Surrogate-model predictions

[ML-estimated HSE06] wurtzite GaN, N interstitial beside Sb in place of one Ga atom (remark: shallow levels aren't counted): charge transition level (+2/+1) below the conduction band minimum = 2.17 eV
[estimated HSE06] monoclinic ZrO2, nearest-neighbor pair of In in place of one Zr atom and C at a Zr site: binding energy (positive if they attract) (between neutral defects) = 0.91 eV
[ML-estimated r2SCAN] rutile GeO2, interstitial C atoms, q = -2: migration barrier = 1.74 eV
[ML-predicted r2SCAN] HfO2, W interstitial [+3], polar orthorhombic: migration barrier = 2.86 eV